Predictions of a model fitted to DFT for possibly hypothetical materials

Ba3CaPa2O9 (10-13) surface (P-3m1), from the bulk band edges / ML-HSE06 / electron affinity: 0.6 eV